ML estimates for known or invented materials (not calculations):

ML-HSE06 + SOC gives the AlGaAs (25% Al)/AlGaAs (93.75% Al) heterojunction, (110) orientation, at the in-plane lattice constant of GaAs (remark: this method failed a lab check) a conduction band offset (Al0.9375Ga0.0625As relative to Al0.25Ga0.75As) of -0.1 eV.

ML-HSE06 + SOC predicts that the InGaAs (93.75% In)/InAsP (68.75% P) heterojunction, (110) orientation, at the in-plane lattice constant of InP (remark: this method failed a lab check) has a conduction band offset (InAs0.3125P0.6875 relative to In0.9375Ga0.0625As) of 0.3 eV.

ML-HSE06 + SOC gives AlAs/In0.5Ga0.5As on InP(001) (remark: this method failed a lab check) a conduction band offset (In0.5Ga0.5As relative to AlAs) of -0.6 eV.

ML-HSE06 + SOC gives the AlP/In0.9375Al0.0625As0.6875Sb0.3125 heterojunction, (001) orientation, at the in-plane lattice constant of GaAs0.25Sb0.75 (remark: this method failed a lab check) a conduction band offset (In0.9375Al0.0625As0.6875Sb0.3125 relative to AlP) of -0.2 eV.

ML-HSE06 + SOC predicts that In0.25Ga0.75Sb/In0.125Al0.875As0.4375Sb0.5625 on In0.75Al0.25As(001) (remark: this method failed a lab check) has a conduction band offset (In0.125Al0.875As0.4375Sb0.5625 relative to In0.25Ga0.75Sb) of 0.3 eV.

ML-HSE06 + SOC predicts that the AlAsP (50% P)/Ge heterojunction, (110) orientation, at the in-plane lattice constant of Ge (remark: this method failed a lab check) has a conduction band offset (Ge relative to AlAs0.5P0.5) of 0.1 eV.

ML-HSE06 + SOC predicts that the InGaN (31.25% In)/AlGaN (43.75% Al) heterojunction, (0001) orientation, at the in-plane lattice constant of GaN (remark: this method failed a lab check) has a conduction band offset (Al0.4375Ga0.5625N relative to In0.3125Ga0.6875N) of 1.3 eV.

ML-HSE06 + SOC gives the HgS/In0.625Al0.375As0.875P0.125 heterojunction, (001) orientation, at the in-plane lattice constant of InP (remark: this method failed a lab check) a conduction band offset (In0.625Al0.375As0.875P0.125 relative to HgS) of 1.0 eV.